Calculated results with some random noise added

We ran approximate HSE on the complex formed by strontium incorporated on the hafnium sublattice and hydrogen in an interstitial position in ordered Hf0.5Zr0.5O2 [Pc] (atomically ordered alloy) and found that its binding energy (positive if they attract) (Sr_Hf(-2) + H_i(+1) → Sr_Hf–H_i(-1)) is 0.68 eV.
We ran approximate HSE on the complex formed by gallium incorporated on the zirconium sublattice and titanium incorporated on the zirconium sublattice in baddeleyite (zirconium(IV) oxide) and found that its binding energy (positive if they attract) (Ga_Zr(-1) + Ti_Zr(0) → Ga_Zr–Ti_Zr(-1)) is -0.1 eV.
We ran approximate HSE on the complex formed by carbon incorporated on the gallium sublattice and carbon incorporated on the nitrogen sublattice in GaN (gallium mononitride) and found that its binding energy (positive if they attract) (Fermi level at mid-gap) is 1.64 eV.
We ran approximate HSE on the complex formed by yttrium incorporated on the titanium sublattice and a vacancy on the oxygen sublattice in anatase titanium(IV) oxide (remark: Y_Ti–v_O(+1) is lower with its parts further apart) and found that its binding energy (positive if they attract) (between neutral defects) is 2.67 eV.
We ran approximate HSE on S on C's site next to S on C's site in C [Fd-3m] and found that its binding energy (positive if they attract) (between neutral defects) is 1.63 eV.
We ran approximate HSE on the complex formed by magnesium incorporated on the hafnium sublattice and scandium incorporated on the hafnium sublattice in monoclinic hafnium(IV) oxide and found that its binding energy (positive if they attract) (Mg_Hf(-2) + Sc_Hf(-1) → Mg_Hf–Sc_Hf(-3)) is -0.26 eV.
We ran approximate HSE on Se on Si's site next to Te on Si's site in diamond cubic Si [Fd-3m] and found that its binding energy (positive if they attract) (Fermi level at the valence band's top) is 0.29 eV.
We ran approximate HSE on the complex formed by iron incorporated on the titanium sublattice and a vacancy on the oxygen sublattice in tetragonal strontium titanium trioxide [I4/mcm] (remark: sensitive to the host's soft mode; the perfect host can distort, which the reference lacks) and found that its binding energy (positive if they attract) (Fe_Ti(+1) + v_O(+2) → Fe_Ti–v_O(+3)) is -0.5 eV.
When the complex formed by magnesium incorporated on the gallium sublattice and zinc incorporated on the gallium sublattice in β-gallium sesquioxide [C2/m] is calculated with approximate HSE, the binding energy (positive if they attract) (Mg_Ga(-1) + Zn_Ga(-1) → Mg_Ga–Zn_Ga(-2)) is -0.77 eV.
We ran approximate HSE on the complex formed by aluminum incorporated on the silicon sublattice and nitrogen incorporated on the oxygen sublattice in alpha-quartz silicon(IV) oxide and found that its binding energy (positive if they attract) (between neutral defects) is 1.6 eV.
When the complex formed by gallium incorporated on the silicon sublattice and fluorine in an interstitial position in zinc blende Si0.5Ge0.5 (atomically ordered alloy) is calculated with approximate HSE (remark: Ga_Si–F_i(0) can rearrange into a lower defect; Ga_Si–F_i can rearrange into a lower defect; F_i can rearrange into a lower defect), the binding energy (positive if they attract) (Fermi level at mid-gap) is 0.13 eV.
When the complex formed by selenium incorporated on the arsenic sublattice and zinc incorporated on the gallium sublattice in GaAs (gallium monoarsenide) is calculated with approximate HSE, the binding energy (positive if they attract) (Se_As(+1) + Zn_Ga(-1) → Se_As–Zn_Ga(0)) is 0.82 eV.